Q: What does ML-r2SCAN+U+rVV10 give for KCrCl4 in C2/c?
A: The effective mass of electrons is 6 m0.

Q: What does ML-DFT-r2SCAN give for the a-ZrO₂–W₃Au interface (remark: a learned potential made the glass)?
A: The unrelaxed work of adhesion is 2.0 J/m^2.